Estimates for ideal, clean interfaces

Calculations on rhombohedral nickel subsulfide (10-11) covered by tetragonal Sr2Nb5O9(001) with ML-r²SCAN+rVV10 yield a work of separation of 1.6 J/m².
Calculations on monoclinic Ga4GeO8(201) covered by MAX-phase Ti2GaN(10-11) with ML-r²SCAN+rVV10 (remark: this method failed a lab check: work of separation) yield a work of separation of 3 J/m².
With ML-r²SCAN+rVV10, we obtain for fcc copper(110) covered by hexagonal Nb5N6(10-12) a work of separation of 2.5 J/m².
With ML-r²SCAN+rVV10, we obtain for tetragonal TaMoN(001) covered by cubic LaPt2(110) a work of separation of 2 J/m².
Calculations on zirconium(0001) in contact with orthorhombic perovskite-type strontium stannate (001) with ML-r²SCAN+rVV10 (remark: this method failed a lab check: a work of adhesion's change between two substrates) yield a work of separation of 4.6 J/m².
With ML-r²SCAN+rVV10, we obtain for cubic lithium telluride (111) covered by trigonal palladium thiophosphate (0001) a work of separation of 0.1 J/m².
With ML-r²SCAN+rVV10, we obtain for rhombohedral NaInSe2(10-14) covered by tetragonal barium titanate (100) a work of separation of 1.1 J/m².
Calculations on cadmium(0001) in contact with TiSi-ended Mn5Si3-type pentatitanium trisilicide (0001) with ML-r²SCAN+rVV10 (remark: this method has passed no lab check, and failed one on pairs that react) yield a work of separation of 1.8 J/m².
With ML-r²SCAN+rVV10, we obtain for tetragonal MnPd(001) covered by tetragonal dinickel boride (101) a work of separation of 3.9 J/m².
With ML-r²SCAN+rVV10, we obtain for Im-3m K(100) on P2/c YTaO4(001) (remark: this method failed a lab check: work of separation) a work of separation of 0.6 J/m².
With ML-r²SCAN+rVV10, we obtain for cubic cobalt aluminide (110) covered by tetragonal titanium diantimonide (101) a work of separation of 2.4 J/m².
With ML-r²SCAN+rVV10, we obtain for tetragonal AgYTe2(001) covered by cubic calcium telluride (100) a work of separation of 0.3 J/m².
With ML-r²SCAN+rVV10, we obtain for nickel(001) in contact with tugarinovite-type molybdenum dioxide (100) (remark: this method has passed no lab check, and failed one on pairs that react) a work of separation of 2.3 J/m².
With ML-r²SCAN+rVV10, we obtain for orthorhombic rhodium(III) sulfide (100) covered by α-Pt2Si(100) (remark: this method failed a lab check: work of separation) a work of separation of 1.7 J/m².
Calculations on orthorhombic hafnium disilicide (010) covered by anti-ThCr2Si2-type Gd2BiO2(001) with ML-r²SCAN+rVV10 yield a work of separation of 2.5 J/m².
Calculations on hexagonal niobium gallium carbide (0001) covered by rhombohedral Bi4Se3(0001) with ML-r²SCAN+rVV10 yield a work of separation of 3 J/m².
With ML-r²SCAN+rVV10, we obtain for tetragonal tantalum dioxide (100) covered by hexagonal NdGa2(0001) a work of separation of 1.9 J/m².
With ML-r²SCAN+rVV10, we obtain for Fe(110) on Sr-ended SrZrO3(010) (orthorhombic perovskite structure) (remark: this method failed a lab check: a work of adhesion's change between two substrates) a work of separation of 1.4 J/m².
With ML-r²SCAN+rVV10, we obtain for trigonal Ni2In3(10-10) covered by cubic hafnium dodecaboride (111) a work of separation of 3.3 J/m².
Calculations on Pmmn RuB2(110) on Fm-3m ZrO2(111) with ML-r²SCAN+rVV10 (remark: this method failed a lab check: work of separation) yield a work of separation of 1.3 J/m².
Calculations on Pm-3n Nb3Sn(110) on P63/mmc NiSb(10-10) with ML-r²SCAN+rVV10 yield a work of separation of 3.6 J/m².
With ML-r²SCAN+rVV10, we obtain for cubic antiperovskite potassium auride oxide (100) covered by fcc gold(100) (remark: this method failed a lab check: work of separation) a work of separation of 1 J/m².
With ML-r²SCAN+rVV10, we obtain for L12 HfIr3(100) covered by tetragonal dimolybdenum boride (211) a work of separation of 5.7 J/m².
With ML-r²SCAN+rVV10, we obtain for F-43m CdS(100) on P4/nmm SrTiN2(001) a work of separation of 0.9 J/m².